{"compound": "YMoPt", "space_group": "P4/nmm", "method": "ML-DFT-r2SCAN", "unscreened plasma energy (minimum over polarisation directions) [eV]": 3.21}
{"compound": "CuH13C12N3Cl6", "space_group": "P-1, triclinic", "method": "ML-r2SCAN+rVV10", "density of states effective mass for electrons [m_0]": 11.0}
{"compound": "Nb8SI20Br3", "space_group": "Pmn21, orthorhombic", "method": "ML-r2SCAN+rVV10", "predicted lowest direct bandgap including spin-orbit interaction [eV]": 0.45}
{"compound": "CaCu2Ge2", "space_group": "P4/nmm", "method": "ML-DFT-r2SCAN", "ρλ product along the best axis [×10⁻¹⁶ Ω m²]": 10.4}
{"compound": "SrMgSn2SbP3", "space_group": "P3, trigonal", "method": "ML-r2SCAN+rVV10", "largest phonon band gap [cm^-1]": 31}
{"compound": "Ca4Sb2O", "space_group": "I4/mmm, tetragonal", "system": "H in an interstitial position, optimal growth conditions for forming the defect", "method": "ML-r2SCAN+rVV10 with HSE06 band edges", "remark": "further charges may be stable", "formation energy (charge -1, Fermi level at VBM) [eV]": 2.24}
{"compound": "LaNb3O6", "space_group": "P-62m, hexagonal", "method": "ML-DFT-r2SCAN", "r2SCAN gap without SOC [eV]": 1.34}
{"compound": "TiAgPdMo", "space_group": "F-43m, cubic", "method": "ML-DFT-r2SCAN", "R_min at the reflectivity dip [%]": 51.6}